Surrogate-model predictions

Li (110) bonded to B-ended HfB2 (0001) (aluminium diboride structure) by estimated r2SCAN+rVV10 (remark: this method has passed no lab check, and failed one on pairs that react) → work of separation 4.3 J/m²
La (001) bonded to TaC (001) (rock salt structure) by estimated r2SCAN+rVV10 (remark: this method has passed no lab check, and failed one on pairs that react) → work of separation 2.3 J/m²
Li2ZrF6 (10-10)/tetragonal GeO2 (100) interface by estimated r2SCAN+rVV10 → work of separation 0.4 J/m²
Pd2B (110)/YB4 (100) interface by estimated r2SCAN+rVV10 → work of separation 3.1 J/m²
Fm-3m Co2FeAl(110) on Pm-3m SrMg(100) by estimated r2SCAN+rVV10 → work of separation 2.2 J/m²
I4/mmm Ba2ZrO4(001) on R-3m Ba2PCl(10-14) by estimated r2SCAN+rVV10 → work of separation 0.5 J/m²
Sb (0001)/TiW (100) [bcc (100)] interface by estimated r2SCAN+rVV10 → work of separation 2.4 J/m²
Ni3Ge (111)/PdHg (110) interface by estimated r2SCAN+rVV10 → work of separation 2.7 J/m²
VN (100)/RuAl (111) interface by estimated r2SCAN+rVV10 → work of separation 3 J/m²
I-42d CuInSe2(110) on P42/mmc PtS(101) by estimated r2SCAN+rVV10 → work of separation 0.8 J/m²
LaMg2 (111)/Tb (0001) interface by estimated r2SCAN+rVV10 → work of separation 2 J/m²
GaAs (100)/SiS2 (010) interface by estimated r2SCAN+rVV10 → work of separation 0.3 J/m²